## Zr₀.₇₂Si₀.₂₂Hf₀.₀₆O₁.₅₈N₀.₂₈ glass
ML-r2SCAN+rVV10 results
remark: a learned potential made the glass
gravimetric density: 5.16 g/cm3

## Bi₂O₃-SiO₂-MgO-Al₂O₃ glass (molar ratio 20.9:40.5:32.9:5.7)
ML-r2SCAN+rVV10 results
remark: a learned potential made the glass
gravimetric density: 5.22 g/cm3

## amorphous Si70B8Nb8Cr14
ML-r2SCAN results
remark: a learned potential made the glass
gravimetric density: 4.52 g/cm3

## Te₄₁Ge₃₇Si₁₂P₁₀ glass
ML-r2SCAN+rVV10 results
remark: a learned potential made the glass
gravimetric density: 4.91 g/cm3

## Te₆₄S₂₂P₁₄ glass
ML-r2SCAN+rVV10 results
remark: a learned potential made the glass
gravimetric density: 4.78 g/cm3

## amorphous Si57Hf28P15 oxide
ML-r2SCAN+rVV10 results
remark: a learned potential made the glass
gravimetric density: 3.87 g/cm3

## S₇₅Sb₁₇Se₈ glass
ML-r2SCAN+rVV10 results
remark: a learned potential made the glass
gravimetric density: 3.07 g/cm3

## amorphous Hf79Ge14Te7 oxide
ML-r2SCAN+rVV10 results
remark: a learned potential made the glass
gravimetric density: 8.40 g/cm3

## S₅₄Ge₃₅Si₁₁ glass
ML-r2SCAN+rVV10 results
remark: a learned potential made the glass
gravimetric density: 3.11 g/cm3

## Co₇₉B₁₇Ga₄ glass
ML-r2SCAN results
remark: a learned potential made the glass
gravimetric density: 8.45 g/cm3

## amorphous Hf73Al19Co8 oxide
ML-r2SCAN+rVV10 results
remark: a learned potential made the glass
gravimetric density: 8.38 g/cm3

## Ta₀.₇₃Si₀.₂₁Zr₀.₀₆O₁.₀₉N₀.₈₅ glass
ML-r2SCAN+rVV10 results
remark: a learned potential made the glass
gravimetric density: 7.60 g/cm3